RbBa4Ag7S8 in P21 was studied in ML-r2SCAN meta-GGA, where its mean electron effective mass equals 0.34 m_e.
B14H10Cl2Br2 in P21/c was studied in ML-r²SCAN+rVV10, where its mean electron effective mass equals 2.15 m_e.
Within ML-r²SCAN+rVV10, Rb₂NaZn₂H₅C₄O₁₄ in P2₁/c is found to have a mean electron effective mass of 0.63 m_e.
Within ML-r²SCAN+U, Zn₂CrGe₂SbO₁₀ in P4₂nm is found to have a mean electron effective mass of 0.35 m_e.
Within ML-r²SCAN+U, MnAgPdF6 in Cc is found to have a mean electron effective mass of 5.2 m_e.
Within ML-r²SCAN+rVV10, Ba₃P₂ (barium phosphide) in I4̄2d is found to have a mean electron effective mass of 0.55 m_e.
CuMnF₆ in Pnna was studied in ML-r²SCAN+U, where its mean electron effective mass equals 3.2 m_e.
Within ML-r2SCAN meta-GGA, Cs₂SnBr₃F₃ in P2₁3 is found to have a mean electron effective mass of 0.61 m_e.